# A fitted model's guesses for known or invented materials (not calculations)

ML-DFT (r2SCAN) gives cubic Er4FeGa12 intermetallic [Im-3m] a stiffness coefficient c11 of 159 GPa.
ML-DFT (r2SCAN) predicts that Mg3Ti3Te3PbW6 [I-4m2] has a stiffness coefficient c11 of 196 GPa.
ML-DFT (r2SCAN) predicts that monoclinic LiY7AgS7F10 [Cm] has a stiffness coefficient c11 of 132 GPa.
ML-r2SCAN+rVV10 gives orthorhombic neodymium bismuth antimonide (Nd3Bi2Sb) [Cmcm] a stiffness coefficient c11 of 112 GPa.